{"formula": "ordered Sr0.5Ca0.5Sb2", "sg": "Pm", "xc": "ML-r2SCAN+rVV10", "bulk modulus B0 [GPa]": 37.3}